Predictions of a model fitted to DFT for materials that may not exist.

We ran ML-DFT-r2SCAN on AgFeSnS4 in Cm and found that its stiffness coefficient c13 is 41 GPa.

When hexagonal Bi₂IrTi₆ in P6̄2m, hexagonal is calculated with ML-DFT-r2SCAN, the formation energy with SOC is -0.32 eV per atom.